Surrogate-model predictions for possibly hypothetical materials:

ML-DFT (r2SCAN) predicts that AlRhPtO₆ (P-31c) has an estimated energy band gap of 0.00 eV.
ML-r²SCAN+rVV10 predicts that Ba₆PTe₂I₃ (C2/m) has a free-carrier plasma frequency of 2.84 eV.
ML-r²SCAN+rVV10 gives a (1 0 -1)-oriented surface of C₁₄H₁₆Ir₂F₆N₆O₈Se₂ (C2/m) (from the bulk band edges) a VBM depth below vacuum of 5.17 eV.
ML-r²SCAN+rVV10 predicts that amorphous Si92Mo5B3 oxide (remark: a learned potential made the glass) has an energy of formation from the elements of -2.93 eV atom⁻¹.
ML-r²SCAN+rVV10 predicts that YBr₂Cl (C2/m) has a compression modulus of 12.4 GPa.
ML-r²SCAN+rVV10 with HSE06 band edges gives TiN (001) on a Nb₂O₅ (110) substrate an electron barrier height of 0.55 eV.
ML-DFT (r2SCAN) predicts that (P,W)Ox-inserted amorphous SiO₂/HfO₂ (inserted cations: 50% P, 50% W) (remark: a learned potential made the glass; this method failed a lab check; the HfO2 is largely crystalline) has a Vth change of -0.353 V.
ML-DFT (r2SCAN) predicts that Rb₂WF₈ (Pnna) has a mh* of 24.1 m_0.
ML-r²SCAN with HSE06's shift gives glassy Hf₃₄.₃Ca₅.₆O₃₁.₉N₂₈.₂ (remark: a learned potential made the glass; this method failed a lab check) an estimated optical band gap (Tauc) of 3.29 eV.
ML-DFT (r2SCAN) predicts that a (10-10)-oriented surface of BaSr₇Ga₄Ta₄O₂₄ (P3m1) has a γ_surf of 1.32 J/m^2.
ML-r²SCAN+rVV10 predicts that Ge₂Sb₂Te₅ (0001)/Sr₃GaN₃ (0001) (remark: this method failed a lab check) has an ideal work of separation (W_sep) of 0.50 J/m^2.
ML-r²SCAN+rVV10 gives HfSi₂ (010)/V₃Ge (100) (remark: this method failed a lab check) an ideal work of separation (W_sep) of 4.32 J/m^2.